Machine-learning estimates, not calculations

Calculations on an I4/mcm Ta5Si3 (101)/R-3 MgPdF6 (01-12) junction with ML-predicted r2SCAN+rVV10 (remark: this method failed a lab check: work of separation) yield a work of separation of 4.52 J m⁻².
With ML-predicted r2SCAN+rVV10, we obtain for a R-3m PtCoO2 (01-12)/P4_2/mnm CoF2 (100) junction (remark: this method failed a lab check: work of separation) a work of separation of 1.02 J m⁻².